Machine-learning estimates:

La4W2Rh (I41/amd) by ML-DFT (r2SCAN) -> bulk resistivity × electron mean free path 24 ×10⁻¹⁶ Ω m²
Y2CuGa3 (P63/mmc) by ML-DFT (r2SCAN) -> reflectance at a wavelength of 550 nm 51 %
In0.375Ga0.625As0.125Sb0.875/Hg0.4375Cd0.1875Mg0.375Se interface, (001) orientation, at the in-plane lattice constant of GaSb by ML-HSE06 + SOC -> estimated bandgap of In0.375Ga0.625As0.125Sb0.875 0.29 eV
SrSn(AsO4)2 (C2/c) by ML-DFT (r2SCAN) -> atomisation energy per atom 4.7 eV atom⁻¹
SrCa3Zr6Ti2Re (Cmmm) by ML-DFT (r2SCAN) -> estimated energy gap including spin-orbit interaction 0.0 eV
La9BiSb3PS4 (C2/m) by ML-r2SCAN+rVV10 -> DOS(EF) 0.39 per eV per atom
Hf3C2O (Immm) by ML-DFT (r2SCAN) -> elastic constant C13 137 GPa
RbAg2(OH)3 (P21/m) by ML-r2SCAN shifted to the HSE06 gap -> direct absorption onset at α = 1 μm⁻¹ 3.0 eV
MnY(PO4)2 (P21/m) by ML-r2SCAN+U and HSE06 -> integrated molar absorption coefficient of the strongest IR band 2190 km/mol
Al3POS3 (Cm) by ML-DFT (r2SCAN) -> valence-band density-of-states effective mass 2.7 m_e
Hf(PO4)F (C2/c) by ML-DFT (r2SCAN) -> electron–LO-phonon coupling constant αe 5
Al3Co5Te6Ir8 (Cm) by ML-DFT (r2SCAN) -> ωp,max 2.5 eV
Rb2PdP2O7 (C2/c) by ML-DFT (r2SCAN) -> phonon zero-point energy EZP 80 meV per atom
Y2H7Rh6 (Imm2) by ML-DFT (r2SCAN) -> Fermi-level density of states 0.37 per eV per atom
Hf4AlSnC2 (P-6m2) by ML-DFT (r2SCAN) -> crystal density 11 g cm⁻³
Ca2La10AlGa4Ag3Pb8 (Amm2) by ML-DFT (r2SCAN) -> lowest bare plasma energy over all polarisations 1.2 eV